Learned estimates of DFT results for possibly hypothetical materials (not calculations):

Task: estimate the ML-r2SCAN result for ZnGa8Ni10Au (Pm).
Answer: electrical resistivity at 300 K 11.6 μΩ cm

Q: What does ML-r2SCAN give for hexagonal YCu2Al3 (P6/mmm)?
A: The electrical resistivity at 300 K is 13.2 μΩ cm.